Estimated by a model fitted to DFT

Formula & Method & Remark & Result \\
\hline
hexagonal Co(10$\bar{1}$0)/fcc Al(110) stack & estimated r2SCAN+rVV10 & - & work of interfacial separation 4.24 J m⁻² \\
Pt(001) deposited on VB(111) (CrB type) & estimated r2SCAN+rVV10 & this method has passed no lab check, and failed one on pairs that react & work of separation (WoS) 4.92 J m⁻² \\
orthorhombic CaTiO$_{3}$(100)/tetragonal Zn$_{3}$P$_{2}$(001) stack & estimated r2SCAN+rVV10 & - & work of interfacial separation 0.75 J m⁻² \\
I41/a BaMoO4(101) on Pnma NaMgF3(101) & estimated r2SCAN+rVV10 & - & work of interfacial separation 0.58 J m⁻² \\
CsCl-type TbZn(100)/C49 ZrSi$_{2}$(001) stack & estimated r2SCAN+rVV10 & - & work of interfacial separation 2.89 J m⁻² \\
I4/mmm SnF4(001) on R-3m NaLuS2(10-14) & estimated r2SCAN+rVV10 & - & work of interfacial separation 0.65 J m⁻² \\
cubic Mo$_{3}$Si(110)/cubic NiAl(110) stack & estimated r2SCAN+rVV10 & - & work of interfacial separation 4.3 J m⁻² \\
Fm-3m NbN(100) on P63/mmc Zr2N2S(0001) & estimated r2SCAN+rVV10 & this method failed a lab check: work of separation & work of interfacial separation 2.07 J m⁻² \\
tetragonal TiSb$_{2}$(101)/cubic ZnS(100) stack & estimated r2SCAN+rVV10 & this method failed a lab check: work of separation & work of interfacial separation 0.87 J m⁻² \\
bcc Mo(100)/trigonal MgI$_{2}$(0001) stack & estimated r2SCAN+rVV10 & this method failed a lab check: work of separation & work of interfacial separation 0.51 J m⁻² \\
Cmcm BaPdS2(010) on Pmn21 AgCd2GaS4(110) & estimated r2SCAN+rVV10 & - & work of interfacial separation 0.55 J m⁻² \\
cubic YMg(100)/rhombohedral Ca$_{2}$AsI(10$\bar{1}$1) stack & estimated r2SCAN+rVV10 & this method failed a lab check: work of separation & work of interfacial separation 0.87 J m⁻² \\
L10 MnPt(001)/tetragonal Fe$_{2}$B(101) stack & estimated r2SCAN+rVV10 & - & work of interfacial separation 3.66 J m⁻² \\
rhombohedral Sr$_{2}$NBr(10$\bar{1}$4)/orthorhombic Sr$_{2}$Nb$_{2}$O$_{7}$(010) stack & estimated r2SCAN+rVV10 & - & work of interfacial separation 0.96 J m⁻² \\
Pn-3m Cu2O(110) on R-3m RbSmS2(10-14) & estimated r2SCAN+rVV10 & - & work of interfacial separation 1.28 J m⁻² \\
Fm-3m Ca(110) on R-3m Bi2Te3(0001) & estimated r2SCAN+rVV10 & this method failed a lab check: work of separation & work of interfacial separation 2.32 J m⁻² \\
orthorhombic SrHfO$_{3}$(010)/γ-Li$_{3}$PO$_{4}$(101) stack & estimated r2SCAN+rVV10 & - & work of interfacial separation 1.35 J m⁻² \\
C2/m CoGe(110) on I-4 Cu2ZnSnS4(100) & estimated r2SCAN+rVV10 & this method failed a lab check: work of separation & work of interfacial separation 1.82 J m⁻² \\
Cu$_{3}$Au(111) deposited on SrMoO$_{3}$(110) (cubic perovskite type) & estimated r2SCAN+rVV10 & this method has passed no lab check, and failed one on pairs that react & work of separation (WoS) 1.42 J m⁻² \\
hexagonal Nb$_{3}$S$_{4}$(11$\bar{2}$0)/orthorhombic Ba$_{2}$ZnBi$_{2}$(110) stack & estimated r2SCAN+rVV10 & this method failed a lab check: work of separation & work of interfacial separation 0.92 J m⁻² \\
1T-PtTe$_{2}$(0001)/CsCl-type TbZn(110) stack & estimated r2SCAN+rVV10 & - & work of interfacial separation 1.64 J m⁻² \\
cubic CsAu(110)/tetragonal LaOF(100) stack & estimated r2SCAN+rVV10 & - & work of interfacial separation 0.88 J m⁻² \\
hexagonal Mg(10$\bar{1}$1)/tetragonal NbAs(103) stack & estimated r2SCAN+rVV10 & - & work of interfacial separation 1.87 J m⁻² \\
perovskite KMgH$_{3}$(110)/orthorhombic OsAs$_{2}$(010) stack & estimated r2SCAN+rVV10 & - & work of interfacial separation 1.72 J m⁻² \\
MAX-phase Ti$_{2}$AlN(0001)/CsCl-type NdZn(111) stack & estimated r2SCAN+rVV10 & - & work of interfacial separation 3.27 J m⁻² \\
P42/mnm IrO2(100) on Fm-3m LaSb(100) & estimated r2SCAN+rVV10 & - & work of interfacial separation 2.49 J m⁻² \\
hexagonal Re(0001)/orthorhombic Cu$_{2}$SnTe$_{3}$(010) stack & estimated r2SCAN+rVV10 & - & work of interfacial separation 2.02 J m⁻² \\
Pm-3m ThRh3(111) on Fm-3m PrH2(111) & estimated r2SCAN+rVV10 & - & work of interfacial separation 2.63 J m⁻² \\
hexagonal Ru(10$\bar{1}$0)/scheelite-type SrZnF$_{4}$(101) stack & estimated r2SCAN+rVV10 & this method failed a lab check: work of separation & work of interfacial separation 1.29 J m⁻² \\
R-3m B13C2(01-12) on P6/mmm YCu5(0001) & estimated r2SCAN+rVV10 & - & work of interfacial separation 4.05 J m⁻² \\
delafossite PtCoO$_{2}$(01$\bar{1}$2)/hexagonal YCuO$_{2}$(11$\bar{2}$0) stack & estimated r2SCAN+rVV10 & this method failed a lab check: work of separation & work of interfacial separation 1.55 J m⁻² \\
Cccm SrGa2Te4(010) on P3221 CaIr2P2(0001) & estimated r2SCAN+rVV10 & - & work of interfacial separation 1.11 J m⁻² \\